Surrogate-model predictions

ML-HSE06 predicts that N on O's site next to Sn on Hf's site in baddeleyite-type HfO2 has a binding energy (positive if they attract) (N_O(+5) + Sn_Hf(0) → N_O–Sn_Hf(+5)) of 0.4 eV.